Approximate values from a learned model for real and hypothetical materials (not simulated directly)

[ML-DFT (r2SCAN)] ReNa2K3O6 (C2/m) (remark: without LO-TO splitting): highest zone-center phonon frequency = 727 cm⁻¹
[ML-r2SCAN+rVV10] ordered Mg0.25Hg0.75Te (I-42m) (remark: without LO-TO splitting): highest zone-center phonon frequency = 250 cm⁻¹
[ML-r2SCAN+rVV10] SmOI (P4/nmm) (remark: without LO-TO splitting): highest zone-center phonon frequency = 505 cm⁻¹
[ML-DFT (r2SCAN)] Na2LiSc3F12 (I41/a) (remark: without LO-TO splitting): highest zone-center phonon frequency = 565 cm⁻¹